Approximate values from a learned model (not first-principles results).

compound & symmetry & functional & result \\
\hline
Cu12AgCo6 & Im-3 & ML-r²SCAN & Curie Weiss temperature 749 K \\
TiZr$_2$Al & No. 64 & ML-r²SCAN & reflectance (450 nm) 55.2 % \\
Zn$_3$O$_2$(CO$_3$) & No. 31 & ML-r²SCAN+rVV10 & hole density of states mass 4.6 m_e \\
Si$_3$S$_2$ & No. 166 & ML-r²SCAN+rVV10 & Young's modulus 64 GPa \\
ScCu$_2$ & No. 227 & ML-r²SCAN & vibrational free energy (600 K) -154 meV/atom \\
Ag$_6$(AuF$_6$)F$_6$ & No. 148 & ML-r²SCAN & elastic constant (C13) 52 GPa \\
LiInBr$_4$ & No. 14 & ML-r²SCAN+rVV10 & formation energy with spin-orbit coupling -1.24 eV/atom \\
EuHgGe & No. 186 & ML-r²SCAN & Debye temperature 205 K \\